Estimated by a model fitted to DFT

With ML-predicted r²SCAN+rVV10, we obtain for Ru₅Si₃(010) grown on scandium antimonide (100) a work of separation of 2.3 J/m².
Calculations on SRO(010) grown on gallium phosphide (100) with ML-predicted r²SCAN+rVV10 (remark: this method failed a lab check: work of separation) yield a work of separation of 2 J/m².
Calculations on tantalum digermanide (0001) grown on zirconium(0001) with ML-predicted r²SCAN+rVV10 yield a work of separation of 4 J/m².
Calculations on ZrRh₃(100) grown on lanthanum monoselenide (100) with ML-predicted r²SCAN+rVV10 yield a work of separation of 2.7 J/m².
With ML-predicted r²SCAN+rVV10, we obtain for MgRh₂O₄(110) grown on boron arsenide (110) a work of separation of 2.6 J/m².
With ML-predicted r²SCAN+rVV10, we obtain for LuPd(110) grown on neodymium orthoborate (101) (remark: this method failed a lab check: work of separation) a work of separation of 1.4 J/m².
Calculations on HoHg(110) grown on ScPdSb(110) with ML-predicted r²SCAN+rVV10 (remark: this method failed a lab check: work of separation) yield a work of separation of 2.1 J/m².
With ML-predicted r²SCAN+rVV10, we obtain for P41212 Ti5Si4(101) on F-43m YNiBi(110) (remark: this method failed a lab check: work of separation) a work of separation of 2.4 J/m².